MoPbBaO6 [P312]; ML-r2SCAN; predicted change in band gap per unit volumetric strain -1.05 eV
RuBa2N4 [Pnma]; ML-r2SCAN+rVV10; predicted change in band gap per unit volumetric strain 0.04 eV
P16H36Ag2N4O5 [C2]; ML-r2SCAN+rVV10; predicted change in band gap per unit volumetric strain 0.53 eV
AuCu3RbSO8 [C2/c]; ML-r2SCAN; predicted change in band gap per unit volumetric strain -0.30 eV
C18H18CoN4O6 [P-1]; ML-r2SCAN+rVV10; predicted change in band gap per unit volumetric strain 0.57 eV
BaH4P2Se4 [Ccce]; ML-r2SCAN+rVV10; predicted change in band gap per unit volumetric strain 2.08 eV
MoZn3N4 [Pmn2_1]; ML-r2SCAN; predicted change in band gap per unit volumetric strain -0.46 eV
Ba4FeSbO8 [Cmmm]; ML-r2SCAN+U; predicted change in band gap per unit volumetric strain 0.10 eV
MnPd2O6 [P-31m]; ML-r2SCAN; predicted change in band gap per unit volumetric strain 1.38 eV
AgSrSbS4 [I-4]; ML-r2SCAN+rVV10; predicted change in band gap per unit volumetric strain 2.16 eV
inverse spinel Al2NiO4 [P4_122]; ML-r2SCAN+U; predicted change in band gap per unit volumetric strain -1.34 eV
Sr2GeTeS2 [C2/c]; ML-r2SCAN+rVV10; predicted change in band gap per unit volumetric strain 1.71 eV
Sc5Al6Si12S4NO35 [P-1]; ML-r2SCAN; predicted change in band gap per unit volumetric strain -2.20 eV
Al2MgTeSe3 [P1]; ML-r2SCAN+rVV10; predicted change in band gap per unit volumetric strain -1.33 eV
SbSe2O6F [C2/c]; ML-r2SCAN; predicted change in band gap per unit volumetric strain -2.11 eV
SmH3 [Pnma]; ML-r2SCAN (remark: 4f levels left out); predicted change in band gap per unit volumetric strain 1.59 eV
La5O2NS4 [C2/m]; ML-r2SCAN; predicted change in band gap per unit volumetric strain 2.22 eV
TiOF2 [Pnna]; ML-r2SCAN+rVV10; predicted change in band gap per unit volumetric strain -0.54 eV
C8H6BrN3O [P-1]; ML-r2SCAN+rVV10; predicted change in band gap per unit volumetric strain 1.47 eV
AlInZnSe2S2 [P1]; ML-r2SCAN; predicted change in band gap per unit volumetric strain -2.87 eV
LiAg3H6C6Cl2 [P-1]; ML-r2SCAN+rVV10; predicted change in band gap per unit volumetric strain 0.41 eV
C2H8AgBrN2O4 [P2_1/c]; ML-r2SCAN+rVV10; predicted change in band gap per unit volumetric strain 0.89 eV
Er(OH)3 [P63/m]; ML-r2SCAN (remark: 4f levels left out); predicted change in band gap per unit volumetric strain -2.49 eV